Estimated by a model fitted to DFT

TaN(11-20) [P-62m] on an α-Pa(110) substrate
functional: ML-r2SCAN+rVV10
W_sep: 4.4 J/m^2

fcc Al(100) on a tetragonal SrCu2O2(101) substrate
functional: ML-r2SCAN+rVV10
remark: this method failed a lab check: work of separation
W_sep: 1.37 J/m^2

rock-salt ThSe(100) on a spinel ZnRh2O4(100) substrate
functional: ML-r2SCAN+rVV10
remark: this method failed a lab check: work of separation
W_sep: 5.05 J/m^2

hcp Er(10-10) on a cubic SrHg(100) substrate
functional: ML-r2SCAN+rVV10
W_sep: 1.9 J/m^2